Machine-learning estimates for known or invented materials (not simulated directly):

[ML-r2SCAN] ScRuSn (space group P-62c), Ru and Sn on each other's sites, charge: 0: close anti-site pair energy = 2.05 eV
[ML-r2SCAN] PdRu₃Y₄ (space group P4/mmm), single Y ↔ Ru site swap, charge: 0: close anti-site pair energy = 2.71 eV
[ML-r2SCAN] C₂₆H₃₀N₈O₆S₂ (space group Imm2), single H ↔ S site swap, charge: 0: close anti-site pair energy = 2.36 eV
[ML-r2SCAN+U] CsFeO2 (space group Pbca), Fe and Cs on each other's sites, charge: 0: close anti-site pair energy = 4.53 eV